# Machine-learning estimates for known or invented materials

monoclinic Sc3WN5 in No. 15
functional: ML-r2SCAN
static dielectric constant: 33.5